Properties predicted by machine learning

Task: estimate the ML-r2SCAN+rVV10 result for a-Y0.52Al0.37Si0.11O0.877N0.452 (remark: a learned potential made the glass).
Answer: ρ 4.27 g cm⁻³

Q: What does ML-r2SCAN+rVV10 with HSE06 band edges give for P3221 SiO2(10-11) with a Pmc21 ScAlN2(010) [wurtzite (10-10)] overlayer, fit 2?
A: The valence band offset (film relative to the substrate) is 2.87 eV.

Q: What does ML-r2SCAN+rVV10 with HSE06 band edges give for Pmc21 ScAlN2(010) [wurtzite (10-10)] on P-421m BaS3(101)?
A: The valence band offset (film relative to the substrate) is -0.14 eV.

Q: What does ML-r2SCAN+U give for Sr4Ca3MnO8 (R-3m, no. 166)?
A: The predicted band gap E_g is 3.30 eV.

Task: estimate the ML-r2SCAN result for largely disordered PtTl on top of amorphous ZrO2 (remark: a learned potential made the glass).
Answer: unrelaxed work of separation 0.54 J/m²

Task: estimate the ML-r2SCAN+rVV10 result for Amm2 BaTiO3(100) on top of P63mc CdSe(10-10) (remark: this method failed a lab check).
Answer: ideal work of separation 0.60 J/m²

Q: What does ML-r2SCAN, quasi-harmonic to first order give for La4CuIn3 (P4/mmm, no. 123)?
A: The r2SCAN-calculated average linear thermal expansivity at room temperature is 14.1 10⁻⁶/K.

Task: estimate the ML-r2SCAN+rVV10 result for K6Mn3W3Se2S10 (Ibam, no. 72).
Answer: ΔE_f -1.13 eV atom⁻¹

Q: What does ML-r2SCAN, quasi-harmonic to first order give for Y3B4Bi2 (P-3m1, no. 164)?
A: The r2SCAN-calculated average linear thermal expansivity at room temperature is 11.6 10⁻⁶/K.

Task: estimate the ML-r2SCAN result for Ba(HF2)2 (Fddd, no. 70).
Answer: effective mass of holes 8.6 m0

Q: What does ML-r2SCAN+U give for Na8Mn4O11 (P1, no. 1)?
A: The incompressibility is 78 GPa.

Task: estimate the ML model of a dielectric-dependent hybrid + spin-orbit coupling result for a β-Al0.5In0.25Ga1.25O3/β-Al1.25Ga0.75O3 heterostructure on β-Al0.25Ga1.75O3(010) (remark: this method failed a lab check).
Answer: conduction band offset (second layer relative to the first layer) 1.10 eV

Q: What does ML-r2SCAN+rVV10 give for Cs2LaScMn2Te6(010) (Cmcm, no. 63)?
A: The specific surface energy is 0.30 J/m².

Task: estimate the ML-r2SCAN result for the (110) surface of Cu5Ag (Pmmm).
Answer: vacuum work function 4.44 eV

Task: estimate the ML-r2SCAN+rVV10, quasi-harmonic to first order result for LiHgPC3 (P21, no. 4).
Answer: r2SCAN-calculated average linear thermal expansivity at room temperature 12.6 10⁻⁶/K

Task: estimate the ML-r2SCAN+rVV10 with HSE06 band edges result for monolayer BiOI on Sn(100) (remark: this method failed a lab check).
Answer: n-type Schottky barrier -0.34 eV

Q: What does ML-r2SCAN give for a-(SiO2)0.675(Y2O3)0.205(Al2O3)0.119 (remark: a learned potential made the glass)?
A: The predicted E_gap (incl. tail states) is 4.65 eV.

Q: What does ML-r2SCAN+U give for SbO(PO4) (P2/m, no. 10) (remark: without LO-TO splitting)?
A: The highest optical phonon frequency at Γ is 1172 cm⁻¹.

Q: What does ML-r2SCAN give for amorphous Al54Si41Mg5 oxide (remark: a learned potential made the glass)?
A: The E_form is -3.01 eV atom⁻¹.

Task: estimate the ML-r2SCAN+rVV10 with HSE06 band edges result for the P63mc MoN(11-20)/C2/c Ta2O5(110) contact (remark: this method failed a lab check).
Answer: n-type Schottky barrier 0.93 eV

Q: What does ML-HSE06 give for a-Ga29Ge3S68 (remark: a learned potential made the glass)?
A: The predicted band gap (tail states excluded) is 2.65 eV.

Q: What does ML-r2SCAN+rVV10 give for an Y(0001)/BaSO4(001) stack (remark: this method failed a lab check)?
A: The ideal work of separation is 0.83 J/m².

Task: estimate the ML model of a dielectric-dependent hybrid + spin-orbit coupling result for a SrHf0.75Ti0.25O3/YScO3 heterostructure on Ca0.5Pb0.5SnO3(001) (remark: this method failed a lab check).
Answer: conduction band offset (second layer relative to the first layer) 1.97 eV

Task: estimate the ML-HSE06 + spin-orbit coupling result for a Mg0.1875Zn0.8125O/In0.125Ga0.875N heterostructure on ZnO(0001) (remark: this method failed a lab check).
Answer: valence band offset (first layer relative to the second layer) -0.22 eV

Task: estimate the ML-r2SCAN result for the Pd–Ti antisite pair in Pd2TiRh5B2 (P4/mbm, no. 127) (charge: 0).
Answer: defect formation energy E_form of a closely spaced antisite pair 0.90 eV

Task: estimate the ML-r2SCAN result for HfGeMo2O10 (Cc, no. 9).
Answer: predicted band gap E_g 2.96 eV

Task: estimate the ML-r2SCAN+U result for the (10-1) surface of CoMnRh2O6 (P21/c).
Answer: specific surface energy 1.63 J/m²

Task: estimate the ML-r2SCAN result for Ca2Si6IrRu3Au3 (P4mm).
Answer: plasma frequency 4.00 eV

Task: estimate the ML-r2SCAN+rVV10 with HSE06 band edges result for a Ca(111)/SrF2(111) stack.
Answer: n-type Schottky barrier 1.35 eV

Task: estimate the ML-r2SCAN+rVV10 result for I4/mmm OsAl2(001) on top of R-3m YOF(0001) (remark: this method failed a lab check).
Answer: ideal work of separation 0.62 J/m²

Task: estimate the ML-r2SCAN result for TiMnRu2 (P4/mmm, no. 123).
Answer: ΔE_f -0.49 eV atom⁻¹

Q: What does ML-r2SCAN give for CaHf2SnO6 (Amm2, no. 38)?
A: The r2SCAN electronic dielectric constant is 4.56.